Neural-network predictions for real and hypothetical materials.

Ag2HgHfS4 [I-4], Hf-on-Hg antisite defect, defect formation energy minimized over growth conditions; ML-r²SCAN with HSE06 band edges (remark: further charges may be stable); formation energy (E_F = E_g/2) 1.44 eV
LuAG (Lu3Al5O12), interstitial H; an ML model of the study of a defect (r²SCAN, against HSE06's band edges) (remark: further charges may be stable); defect formation energy (DFE) with E_F at the center of the band gap, under defect-favoring growth conditions 1.45 eV
Ba2ZrO4 [I4/mmm], Sc at the Zr position; an ML model of the study of a defect (r²SCAN, against HSE06's band edges) (remark: further charges may be stable); defect formation energy (DFE) with E_F at the center of the band gap, under defect-favoring growth conditions -0.45 eV
CaAl4O7 [Pmn21], Al on Ca's site, in the growth that favours it most; ML-r²SCAN with HSE06 band edges (remark: further charges may be stable); formation energy (E_F = E_g/2) 0.86 eV
Ge3TeSeS [P3m1], Se self-interstitial, defect formation energy minimized over growth conditions; ML-r²SCAN+rVV10 with HSE06 band edges (remark: further charges may be stable); formation energy (E_F = E_g/2) 1.71 eV
RbBS3 [P21/c], F at the S position, defect formation energy minimized over growth conditions; ML-r²SCAN with HSE06 band edges (remark: further charges may be stable); formation energy (E_F = E_g/2) 1.15 eV
CaB4S7 [Pmn21], Se at the S position, defect formation energy minimized over growth conditions; ML-r²SCAN with HSE06 band edges (remark: further charges may be stable); formation energy (E_F = E_g/2) 0.36 eV
LiMgN [P21/c], Li vacancy, in the growth that favours it most; ML-r²SCAN with HSE06 band edges (remark: further charges may be stable); formation energy (E_F = E_g/2) 1.40 eV
Cu6WSiS8 [P63mc], Mg on Cu's site; an ML model of the study of a defect (r²SCAN, against HSE06's band edges) (remark: further charges may be stable); defect formation energy (DFE) with E_F at the center of the band gap, under defect-favoring growth conditions 1.38 eV
Ba3(BO3)As [P63/mmc], N on O's site, in the growth that favours it most; ML-r²SCAN with HSE06 band edges (remark: further charges may be stable); formation energy (E_F = E_g/2) 0.79 eV
monoclinic Ba2BiSbO6, Sn at the Sb position, defect formation energy minimized over growth conditions; ML-r²SCAN with HSE06 band edges (remark: further charges may be stable); formation energy (E_F = E_g/2) -0.40 eV
Sb2OS2 [P-1], C at the S position, defect formation energy minimized over growth conditions; ML-r²SCAN+rVV10 with HSE06 band edges (remark: further charges may be stable); formation energy (E_F = E_g/2) 3.70 eV
SnS2 [Fd-3m], interstitial Be; an ML model of the study of a defect (r²SCAN, against HSE06's band edges) (remark: further charges may be stable); defect formation energy (DFE) with E_F at the center of the band gap, under defect-favoring growth conditions -0.28 eV
Na2ZnSi3O8 [P21], Zn-on-Na antisite defect, defect formation energy minimized over growth conditions; ML-r²SCAN with HSE06 band edges (remark: further charges may be stable); formation energy (E_F = E_g/2) 0.24 eV
BaMg2As2 [P-3m1], missing Mg atom, defect formation energy minimized over growth conditions; ML-r²SCAN+rVV10 with HSE06 band edges (remark: further charges may be stable); formation energy (E_F = E_g/2) 1.63 eV
In2GeSe [I-42d], Li at the In position, defect formation energy minimized over growth conditions; ML-r²SCAN+rVV10 with HSE06 band edges (remark: further charges may be stable); formation energy (E_F = E_g/2) 2.11 eV
Sn3GeO8 [Immm], Cu on Sn's site; an ML model of the study of a defect (r²SCAN, against HSE06's band edges) (remark: further charges may be stable); defect formation energy (DFE) with E_F at the center of the band gap, under defect-favoring growth conditions 2.48 eV
Sb2O2Te [Pnnm], missing Te atom, defect formation energy minimized over growth conditions; ML-r²SCAN with HSE06 band edges (remark: further charges may be stable); formation energy (E_F = E_g/2) 0.76 eV
Mg2NbN3 [C2/m], N vacancy, in the growth that favours it most; ML-r²SCAN with HSE06 band edges (remark: further charges may be stable); formation energy (E_F = E_g/2) -0.39 eV
Bi2Al4O9 [Pbam], Sn at the Bi position, defect formation energy minimized over growth conditions; ML-r²SCAN with HSE06 band edges (remark: further charges may be stable); formation energy (E_F = E_g/2) 1.52 eV
Ba2Al6O11 [Pnnm], missing Ba atom, defect formation energy minimized over growth conditions; ML-r²SCAN with HSE06 band edges (remark: further charges may be stable); formation energy (E_F = E_g/2) 0.76 eV
ScGa3O6 [P21/m], N at the O position, defect formation energy minimized over growth conditions; ML-r²SCAN with HSE06 band edges (remark: further charges may be stable); formation energy (E_F = E_g/2) 2.18 eV
ordered Ga0.5Al0.5As [I-42d], B at the As position, defect formation energy minimized over growth conditions; ML-r²SCAN with HSE06 band edges (remark: further charges may be stable); formation energy (E_F = E_g/2) 1.79 eV
MgMoN2 [P63/mmc], Li at the Mg position, defect formation energy minimized over growth conditions; ML-r²SCAN with HSE06 band edges (remark: further charges may be stable); formation energy (E_F = E_g/2) -0.80 eV
K2NiF4-type Rb2CdCl4, Ag at the Cd position, defect formation energy minimized over growth conditions; ML-r²SCAN+rVV10 with HSE06 band edges (remark: further charges may be stable); formation energy (E_F = E_g/2) 0.17 eV
SnGe2O6 [C2/c], interstitial Be; an ML model of the study of a defect (r²SCAN, against HSE06's band edges, with one trapped carrier's self-interaction removed) (remark: further charges may be stable); defect formation energy (DFE) with E_F at the center of the band gap, under defect-favoring growth conditions -0.94 eV
CaZn(BO3)F [P-6], F vacancy, in the growth that favours it most; ML-r²SCAN with HSE06 band edges (remark: further charges may be stable); formation energy (E_F = E_g/2) 0.11 eV
CdSbS2Cl [Pnma], O at the Cl position, defect formation energy minimized over growth conditions; ML-r²SCAN with HSE06 band edges (remark: further charges may be stable); formation energy (E_F = E_g/2) 1.04 eV
LiSbS2 [C2/c], Li-on-Sb antisite defect, defect formation energy minimized over growth conditions; ML-r²SCAN with HSE06 band edges (remark: further charges may be stable); formation energy (E_F = E_g/2) -0.22 eV
ZnGeP2 [I-42d], Fe at the Ge position; an ML model of the study of a defect (r²SCAN, against HSE06's band edges) (remark: further charges may be stable); defect formation energy (DFE) with E_F at the center of the band gap, under defect-favoring growth conditions 1.30 eV
YAg2SbS4 [P2/m], As at the S position, defect formation energy minimized over growth conditions; ML-r²SCAN with HSE06 band edges (remark: further charges may be stable); formation energy (E_F = E_g/2) 0.85 eV
Mg2GeO4 [Imma], O self-interstitial, defect formation energy minimized over growth conditions; ML-r²SCAN with HSE06 band edges (remark: further charges may be stable); formation energy (E_F = E_g/2) 3.27 eV